crystal	functional	shortest distance across [Å]
IrP₃(100) on a Zr₃Al₃C₅(0001) substrate	ML-r2SCAN+rVV10	2.3
SrNiF₆(112̄0) on a Si(100) substrate	ML-r2SCAN+rVV10	1.6
La₂O₂Se(0001) on a monoclinic Ga₂O₃(100) substrate	ML-r2SCAN+rVV10	1.9
Mg(0001) on a Ni₃Ge(111) substrate	ML-r2SCAN+rVV10	2.5
YMg(100) on a TiO₂(100) (P4₂/mnm) substrate	ML-r2SCAN+rVV10	2.1
ZrS(001) on a body-centered cubic W(110) substrate, coincidence cell 2	ML-r2SCAN+rVV10	2.5
R3m MoS2(0001) on C2/c Ta2O5(110)	ML-r2SCAN+rVV10	2.8
NdS₂(100) on a RbHoSe₂(101̄4) substrate, coincidence cell 3	ML-r2SCAN+rVV10	2.8
SrNb₂O₆(010) on a RbMnF₃(100) substrate	ML-r2SCAN+rVV10	2.0
Ba₂BiSbO₆(011̄2) on a Na₃OCl(100) substrate	ML-r2SCAN+rVV10	2.2
Au(111) on a hexagonal NbN(101̄0) substrate, coincidence cell 2	ML-r2SCAN+rVV10	2.3
P63mc InN(10-10) on P-1 HfZrO4(001) [baddeleyite (001)]	ML-r2SCAN+rVV10	2.1
Pbam Ru5Si3(010) on C2/c Bi2Se3O10(110)	ML-r2SCAN+rVV10	1.7
TiO₂(100) (P4₂/mnm) on a cubic CsPbBr₃(100) substrate	ML-r2SCAN+rVV10	2.6
cubic GeTe(100) on a Ca₃SnO(110) substrate	ML-r2SCAN+rVV10	2.9
hexagonal Si₃N₄(112̄0) on a cubic PbTiO₃(100) substrate	ML-r2SCAN+rVV10	1.7
Fm-3m Ca(110) on I-42d AgInTe2(001)	ML-r2SCAN+rVV10	2.9
HgCdTe₂(001) [zincblende (100)] on a Cu(110) substrate	ML-r2SCAN+rVV10	2.5
F-43m Li2AgSb(110) on F-43m CdSe(100)	ML-r2SCAN+rVV10	2.5
ScAl₃(100) on a ZnGeP₂(110) substrate	ML-r2SCAN+rVV10	2.5
Bi₂MgO₆(110) on a rhombohedral LaAlO₃(0001) substrate, coincidence cell 3	ML-r2SCAN+rVV10	2.0
monoclinic Ga₂O₃(100) on a Rb₂TeCl₆(111) substrate	ML-r2SCAN+rVV10	2.9
P-3m1 Ta2C(10-10) on P21/c La2SiO5(010)	ML-r2SCAN+rVV10	2.0
ZnF₂(110) on a Ge(100) substrate	ML-r2SCAN+rVV10	1.9